# ML estimates for possibly hypothetical materials

[ML-r²SCAN] Ba8Ni2Au [C2/m, monoclinic]: plasma frequency = 1.6 eV